| formula | symmetry | case | functional | median free path (heat carriers) [nm] |
|---|---|---|---|---|
| Ni1 O10 Sb2 Ti2 | P31c | calculated at 300 K | ML-r2SCAN+U | 57 |
| Sn2MnHfO6 | R3 | at 300 K | ML-r2SCAN+U | 49 |
| As1 Be1 Li1 O5 Rb2 | P1̄ | calculated at 300 K | ML-r2SCAN meta-GGA | 9.0 |
| Ag8 Co1 Ga3 In4 O16 | C2/c | calculated at 300 K | ML-r2SCAN+rVV10 | 60 |
| cesium telluride | Pnma | calculated at 300 K | ML-r2SCAN+rVV10 | 5.4 |
| Cr1 O6 Pt2 | P1̄ | calculated at 300 K | ML-r2SCAN+rVV10 | 62 |
| ordered AgIn₀.₅Ga₀.₅Se₂ | I4̄ | calculated at 300 K | ML-r2SCAN+rVV10 | 4.4 |
| Ba1 P12 Si7 | R3̄ | calculated at 300 K | ML-r2SCAN meta-GGA | 59 |
| Al1 As1 Ge2 | R3c | calculated at 300 K | ML-r2SCAN+rVV10 | 242 |
| Cu1 O4 Sc1 Sn1 | Imma | calculated at 300 K | ML-r2SCAN meta-GGA | 29.3 |
| CoSO4 | Cmcm | at 300 K | ML-r2SCAN+U | 17.8 |
| Ca1 Sn3 Sr2 Te12 Tl6 | I4̄2m | calculated at 300 K | ML-r2SCAN+rVV10 | 4.9 |